1. Pd5P8Br2 (P2_1/c, monoclinic), (111) surface: ML-r2SCAN+rVV10 ionization potential (IP) 5.68 eV
2. Na6Tl2PRuCl9 (P2_1/c, monoclinic): ML-hybrid DFT (HSE06) estimated Eg 2.09 eV
3. BaTiO3/Sr0.5Pb0.5HfO3 heterojunction, strained to LaScO3 (001): an ML model of a dielectric-dependent hybrid with spin–orbit coupling (remark: this method failed a lab check) conduction band offset Ec(second layer) − Ec(first layer) 1.48 eV
4. MnSi on amorphous SiO2: ML-DFT (r2SCAN) (remark: a learned potential made the glass) work per unit area to separate the interface without relaxation 0.39 J m-2
5. amorphous Lu36Cu36Hf28 oxynitride with 29% N: ML-DFT (r2SCAN) (remark: a learned potential made the glass) static relative permittivity εr 18.7
6. NiCu3 (P3, trigonal), nickel–copper anti-site defect pair, charge: 0: ML-DFT (r2SCAN) energy required to interchange two atoms on nearby lattice sites -0.09 eV
7. (Y,Zr)Ox-inserted amorphous SiO2/HfO2 (inserted cations: 75% Y, 25% Zr): ML-DFT (r2SCAN) (remark: a learned potential made the glass; this method failed a lab check; the HfO2 is largely crystalline) Vth change -0.307 V
8. a-Si-Zr-La-O-N (cation ratio Si:Zr:La = 69:26:5, N/(N+O) = 0.61): ML-r2SCAN+rVV10 (remark: a learned potential made the glass) E 153 GPa